Values estimated by a neural network for real and hypothetical materials (not calculations)

With ML-HSE06 + SOC, we obtain for Si0.1875Ge0.8125/Si0.71875Ge0.28125 on Si0.25Ge0.75(001) (remark: this method failed a lab check) a conduction band discontinuity ΔE_c (positive if higher in the second layer) of -0.52 eV.

Calculations on the interface of In0.125Ga0.875As with In0.5Al0.125Ga0.375As0.5P0.5 grown on AlAs0.5P0.5(001) with ML-HSE06 + SOC (remark: this method failed a lab check) yield a conduction band discontinuity ΔE_c (positive if higher in the second layer) of 0.11 eV.

Calculations on Hg0.375Zn0.3125Mg0.3125S0.4375Se0.3125Te0.25/In0.625Al0.375As on InAs(001) with ML-HSE06 + SOC (remark: this method failed a lab check) yield a conduction band discontinuity ΔE_c (positive if higher in the second layer) of 0.10 eV.

Calculations on the interface of In0.8125Ga0.1875As with InAs grown on InAs(110) with ML-HSE06 + SOC (remark: this method failed a lab check) yield a conduction band discontinuity ΔE_c (positive if higher in the second layer) of 0.06 eV.